Estimates, from a fitted model

# ML-estimated fundamental band gap [electronvolts]; ML-estimated highest phonon frequency [cm⁻¹]; ML-estimated Debye temperature θ_D [K]; ML-estimated thermal conductivity [W/(m K)]
Pt$_{0.8924}$Fe$_{0.0776}$S$_2$: 0.90, 360, 256, 31.3
CaAl$_2$As$_{1.25}$P$_{0.75}$O$_7$: 5.21, 1117, 434, 1.96
Cu$_{0.665}$La$_{0.0318}$Ga$_{0.6033}$Ge$_{0.36}$S$_2$: 2.35, 416, 320, 1.57
Cd2Si: 0.51, 208, 273, 7.4
GdKSe$_2$: 3.10, 183, 226, 2.30
NaGaSe$_{1.84}$S$_{0.16}$ (R$\bar{3}$m): 2.62, 327, 212, 1.06
Cs$_3$Bi$_{0.2}$Sb$_{1.8}$Br$_9$ (P$\bar{3}$m1): 2.48, 211, 127, 0.288
BaLa$_2$Se$_4$: 2.19, 198, 219, 1.07
ZnCd2Se3: 1.96, 215, 207, 3.28
ZnCd$_{0.12}$Ga$_2$Hg$_{3.88}$Te$_8$: 0.82, 214, 157, 0.76
Ag2MnGeS4: 2.35, 395, 229, 0.64
Li$_{0.4}$Ag$_{0.6}$ZnSb: 0.46, 241, 214, 5.8
Rb$_2$BaGe$_{0.94}$Sn$_{0.06}$S$_4$: 3.56, 414, 194, 0.84
CsPbBr$_{2.24}$Cl$_{0.76}$: 2.45, 142, 126, 0.298
Sr$_3$CaRhO$_6$: 0.99, 610, 395, 2.26
La12C6I8.5Cl8.5: 1.73, 680, 162, 1.85
RbSnPSe$_5$: 1.89, 437, 156, 0.72
Cs$_2$AgBiBr$_{1.51}$I$_{4.49}$: 1.99, 159, 120, 0.275
Rb$_2$In$_3$CuSe$_6$ (C2/c): 1.59, 239, 174, 0.75
Na$_{0.94}$K$_{0.06}$V$_2$O$_5$: 0.88, 983, 428, 2.91
Tl$_{1.8}$Na$_{0.2}$SiF$_6$ (Fm$\bar{3}$m): 5.95, 727, 171, 0.78
Ba$_2$As$_{1.57}$Bi$_{0.43}$Se$_5$: 1.27, 274, 189, 0.473
Ho$_2$Bi(PO$_4$)$_3$: 4.64, 1109, 404, 2.10
Ba$_2$TbTe$_5$Y: 1.27, 188, 182, 0.68